Machine-learning estimates, not calculations

With ML-predicted r²SCAN+rVV10, we obtain for the strontium nitride iodide (11-20)/indium monoselenide (0001) (P6_3/mmc) interface a work of separation of 0.33 J/m².

With ML-predicted r²SCAN+rVV10, we obtain for P63/mmc PtSb(10-10) on Fm-3m Na2S(111) (remark: this method failed a lab check: work of separation) a work of separation of 0.43 J/m².

With ML-predicted r²SCAN+rVV10, we obtain for the ZrNi3(10-10)/titanium carbide (100) interface a work of separation of 3.24 J/m².

Calculations on the hexagonal zinc sulfide (10-10) [4H polytype]/MgTe2O5(010) interface with ML-predicted r²SCAN+rVV10 yield a work of separation of 0.67 J/m².

Calculations on the SrMg2Bi2(10-11)/barium hexafluorosilicate (11-20) interface with ML-predicted r²SCAN+rVV10 yield a work of separation of 0.39 J/m².

With ML-predicted r²SCAN+rVV10, we obtain for the dimolybdenum nitride (001)/BaPd(010) interface a work of separation of 1.21 J/m².

Calculations on Fm-3m Pb(100) on R-3m KLaTe2(01-12) with ML-predicted r²SCAN+rVV10 (remark: this method failed a lab check: work of separation) yield a work of separation of 0.4 J/m².

Calculations on the bismuth oxybromide (001)/gadolinium scandate (001) interface with ML-predicted r²SCAN+rVV10 yield a work of separation of 0.54 J/m².

Calculations on the CoPt(101)/rubidium hexachlorostannate (111) interface with ML-predicted r²SCAN+rVV10 (remark: this method failed a lab check: work of separation) yield a work of separation of 0.54 J/m².

Calculations on the yttrium diboride (11-20)/scandium digermanide (001) interface with ML-predicted r²SCAN+rVV10 yield a work of separation of 2.36 J/m².

With ML-predicted r²SCAN+rVV10, we obtain for the AlGaN2(100) [wurtzite (11-20)]/tellurium trioxide (01-12) interface a work of separation of 3.5 J/m².

Calculations on the zinc orthostannate (001) [spinel (100)]/cubic germanium telluride (100) interface with ML-predicted r²SCAN+rVV10 yield a work of separation of 1.46 J/m².